# Approximate values from a learned model for real and hypothetical materials (not first-principles results)

[an ML model of the study of adsorption in HSE06+D4 (starting from r2SCAN's structures)] rhombohedral Co13Mn6 (01-12) surface (space group #148): O adsorption energy (HSE06+D4) = -1.02 eV
[ML-RPBE] cubic Cd2LiO4 (100) surface (space group #227): Cl adsorption energy (RPBE) = 0.16 eV
[ML-RPBE] ScCrMo2 (space group P63/mmc), (10-12) surface: N adsorption energy (RPBE) = -2.26 eV
[ML-RPBE] PrNi3Pd2 (space group C2/m), (11-2) surface: H adsorption energy (RPBE) = -0.60 eV
[ML-RPBE] trigonal ScAgTe2 (0001) surface (space group #164): N adsorption energy (RPBE) = 2.11 eV
[an ML model of the study of adsorption in HSE06+D4 (starting from r2SCAN's structures)] KLa2AuO4 (space group P-3m1), (10-10) surface: S adsorption energy (HSE06+D4) = 0.12 eV
[ML-RPBE] cubic CdIrSb (111) surface (space group #216): H adsorption energy (RPBE) = -0.34 eV
[an ML model of the study of adsorption in HSE06+D4 (starting from r2SCAN's structures)] tetragonal SnRe3As6 (211) surface (space group #139): adsorption energy E_ads of OH calculated using HSE06 with the D4 dispersion correction = -0.48 eV
[ML-RPBE] orthorhombic TlFe2Tm6 (001) surface (space group #71): RPBE Ead(CO) = -2.80 eV
[ML-r²SCAN] Ba3Sr3In2Ga (space group P-62m), (10-12) surface: r2SCAN-calculated hydrogen adsorption energy ΔE_H = -0.71 eV
[an ML model of the study of adsorption in HSE06+D4 (starting from r2SCAN's structures)] SrGa2P2 (space group P21/c), (121) surface: H adsorption energy (HSE06+D4) = 0.03 eV
[ML-RPBE] MnFe2Zn3 (space group P4/mmm), (103) surface: S adsorption energy (RPBE) = -1.80 eV
[ML-RPBE] rhombohedral Sn6InSe8 (0001) surface (space group #148): S adsorption energy (RPBE) = 0.38 eV
[ML-BEEF-vdW, on RPBE's structures] CoNi5Pt2 (space group I4/mmm), (112) surface: BEEF-vdW hydrogen adsorption energy E_ads = -0.41 eV
[ML-RPBE] tetragonal InPt7 (114) surface (space group #139): H adsorption energy (RPBE) = -0.43 eV
[ML-RPBE] hexagonal ReAuN2 (0001) surface (space group #187): H adsorption energy (RPBE) = -0.46 eV
[ML-RPBE] Hf2RhIn (space group P4/mmm), (001) surface: C adsorption energy (RPBE) = 0.61 eV
[ML-RPBE] cubic Cu13Li3 (211) surface (space group #229): H adsorption energy (RPBE) = -0.26 eV
[ML-r²SCAN] tetragonal AlNi2Li (112) surface (space group #139): r2SCAN-calculated sulfur adsorption energy ΔE_S = -2.39 eV
[ML-r²SCAN] GaRhO3 (space group Pnma), (010) surface: r2SCAN-calculated oxygen adsorption energy ΔE_O = 2.12 eV
[an ML model of the study of adsorption in HSE06+D4 (starting from r2SCAN's structures)] cubic VCu4 (201) surface (space group #198): H adsorption energy (HSE06+D4) = -0.81 eV
[an ML model of the study of adsorption in HSE06+D4 (starting from r2SCAN+rVV10's structures)] tetragonal Sc9Y3Ge4S8 (102) surface (space group #131): O adsorption energy (HSE06+D4) = -1.40 eV
[ML-r²SCAN] hexagonal AlAgTi (0001) surface (space group #194): r2SCAN-calculated hydrogen adsorption energy ΔE_H = -0.26 eV
[ML-r²SCAN] rhombohedral ScY3Si3 (13-41) surface (space group #161): r2SCAN-calculated sulfur adsorption energy ΔE_S = -3.58 eV